Estimates from a network trained on simulations for real and hypothetical materials:

We ran ML-DFT-r2SCAN on Cr in Ag at 750 K and found that its ΔG_seg at grain boundaries is -0.03 eV.
We ran ML-DFT-r2SCAN on the (213) surface of GaNb3 [I4/mmm] and found that its E_vac − E_F is 3.95 eV.
When monolayer phosphorene/platinum (111) is calculated with ML-r²SCAN+rVV10, the energy per unit area to separate the interface into unrelaxed slabs is 2.96 J m⁻².
We ran ML-DFT-PBEsol on Y5Mg2Te2 [Pnma] and found that its bulk modulus B is 51.1 GPa.